Estimates for ideal, clean interfaces

[estimated r2SCAN+rVV10] tetragonal CdZnTe₂(112) [zincblende (110)] on cubic BP(100): work of interfacial separation = 1.3 J/m²